# Approximate values from a learned model

At the ML-DFT-r2SCAN level, the Nd₃AlN(11-22) surface in P6₃/mmc, no. 194 shows a surface energy γ of 1.10 J m-2. According to ML-HSEsol, GdSc₂₆P₂₆I in R3m, no. 160 has a formation energy per atom of -1.58 eV atom⁻¹. According to ML-r2SCAN+rVV10, the interface between Rh(111) and Ca-terminated CaZrO₃(010) (remark: this method failed a lab check) has a work of separation W_sep of 1.33 J m-2. At the ML-DFT-HSE06 level, the Li₅NbO₄(2-12) surface in P1, no. 1 (from the bulk band edges) shows an IP of 2.69 eV. At the ML-r2SCAN+rVV10 level, antimonene monolayer/TaN(110) shows an unrelaxed W_sep of 2.48 J m-2. According to ML-DFT-HSE06, amorphous Si75Mg25 oxide (remark: a learned potential made the glass) has an estimated band gap including tail states of 5.59 eV. According to ML-DFT-r2SCAN, Al with F in solid solution (450 K) has a free energy change per solute atom on segregation from the bulk to grain boundaries of -0.78 eV. At the ML-r2SCAN with HSE06 band edges level, a native tin interstitial in Cr₂SnO₄ in Pnma, no. 62 (defect formation energy minimized over growth conditions) (remark: further charges may be stable) shows a formation energy (EF = Eg/2) of 4.77 eV.